# Properties predicted by machine learning for real and hypothetical materials (not calculations)

[ML-DFT-r2SCAN] I2ORb4 (Pmmm, #47): electronic part of the relative permittivity at the r²SCAN level = 2.83
[ML-r2SCAN+rVV10] yttrium(III) telluride (P21/m, #11), at 300 K: isotope-pure lattice thermal conductivity (LTC) = 2.44 W/m-K
[ML-DFT-r2SCAN] BNNb3 (R-3, #148): shear modulus = 135 GPa
[ML-r2SCAN+rVV10] F2IrS (P43212, #96): CBM effective mass = 2.9 m0
[ML-DFT-HSE06] In2O9Sc4 (P-3c1, #165), Mg atom occupying an O lattice site (Mg_O) (remark: further charges may be stable): (0/-) acceptor level above the valence band = 4.60 eV
[ML-DFT-r2SCAN] ordered In0.8Al0.2N (I4/mmm, #139), neutral N-site vacancy (V_N), N-rich: energy of formation = 0.21 eV
[ML-DFT-HSE06] silicon strontium tantalum oxynitride glass (Si0.51Sr0.33Ta0.16O1.5N0.167) (remark: a learned potential made the glass): predicted electronic gap counting tail states = 4.51 eV
[ML-r2SCAN with HSE06 band edges] K3O3SeV (P21/m, #11), Se-site vacancy (v_Se), in the growth that favours it most (remark: further charges may be stable): formation energy for EF in the middle of the band gap = 1.07 eV
[ML-r2SCAN+rVV10] As4CaSn2Zn (R3, #146) (remark: without LO-TO splitting): highest Γ-point phonon frequency = 257 1/cm
[ML-DFT-r2SCAN] Cu2GaY3 (P4/mmm, #123): plasma frequency = 4.00 eV
[ML-HSE06+SOC] GaAsSb (Sb content 50%)/In0.25Al0.75As0.375Sb0.625 heterojunction on In0.375Al0.625As(001) (remark: this method failed a lab check): valence-band edge of GaAs0.5Sb0.5 above that of In0.25Al0.75As0.375Sb0.625 = 0.07 eV
[ML-RPBE] (010) AgFeZn surface (Pmmm, #47): RPBE ΔE_ads(*C) = 3.38 eV
[ML-r2SCAN+rVV10] Bi2In5SbZr2 (Fmm2, #42): predicted band gap = 0.00 eV
[ML-DFT-r2SCAN] Nd2Ge2Pd4Ni (P4/mmm), (101) surface: WF = 3.50 eV
[ML-DFT-r2SCAN] (100) CuNiSc2 surface (P4/mmm, #123): surface energy σ = 1.74 J/m²
[ML-r2SCAN+rVV10 with HSE06 band edges] In(101)/Ba3Nb2O8(0001) Schottky contact (remark: this method failed a lab check): barrier height ΦBn = 2.29 eV